Estimates, from a fitted model

# ML-estimated band gap [eV]; ML-estimated Debye temperature [K]
Cs2V2.85La0.15O8 is 2.3 260
BaCu₂SiSe₃.₈₅S₀.₁₅ is 2.6 240
KLaO₄Zr is 5.2 420
KPSn is 1.1 260
Lu2Fe2SO9 is 2.4 410
Cu₂F₂La₂SeTe is 2.2 270
S₈Sb₂Zn₃ is 2.2 240
GaSb0.997N0.003 is 0.63 270